ML estimates for real and hypothetical materials (not calculations)

We ran ML-r2SCAN+rVV10 on Y4BiTeS2 in P2/m and found that its crystal binding energy relative to isolated atoms is 5.37 eV/atom.